Throughout this document, values are a machine-learned model's estimates of what the named functional would produce, not calculations or measurements. Some random noise has been added.

With the ML-HSE06 functional, the incremental binding energy (separate cluster and interstitial minus the combined complex, all neutral) for a vacancy with three B on neighbouring lattice sites in Si (Fd-3m) after capturing the Zr_i defect works out to about 4.7 eV.
For reference, the ML-HSE06 binding energy (neutral pair relative to its separate neutral parts, positive if bound) for a defect pair in SiGe with the As_Si substitutional defect next to the Ca_Ge substitutional defect is about 2.0 eV.
With ML-HSE06, the interstitial-to-cluster binding energy for interstitial Ag added to a vacancy with four Si on neighbouring lattice sites in Ge (remark: all defects neutral) is 4.37 eV.
ML-HSE06 puts the trapping energy (energy released when the neutral cluster binds one more neutral interstitial) for the complex formed when the Ta interstitial joins the vacancy-centred SbV cluster in germanium at 2.82 eV.
Modelling an extra Li atom between lattice sites and the Al_Si substitutional defect side by side in SiGe, ordered as zinc blende (the real alloy is random) with ML-HSE06, one finds that the defect-pair binding energy (all species neutral, positive for attraction) is about 1.8 eV.
For the Mn-on-Ge substitution next to S occupying one Si site in SiGe (F-43m), the binding energy (separated minus paired, all defects neutral) at the ML-HSE06 level of theory is 1.81 eV.
With the ML-HSE06 functional, the trap binding energy (last interstitial only, all species neutral, positive if trapped) for Ta at an interstitial site held at a complex of one vacancy and four In on adjoining lattice sites in germanium works out to 1.9 eV.
In the ML-HSE06 description of an extra S atom between lattice sites trapped by a monovacancy with one Se substituted in its first shell in Ge (Fd-3m) (remark: all defects neutral), the stepwise interstitial binding energy is 3.2 eV.
ML-HSE06 predicts the pair binding strength (energy by which the neutral pair lies below its separate neutral constituents) for a pair of adjacent defects in SiGe (F-43m) comprising a single Se atom replacing Ge and substitutional W on the Ge site to be about 1.4 eV.
Evaluating the pair dissociation energy (energy needed to split the neutral pair into isolated neutral defects) for the nearest-neighbour configuration of interstitial Zr and Sb occupying one Ge site in SiGe with ML-HSE06 gives about 0.47 eV.
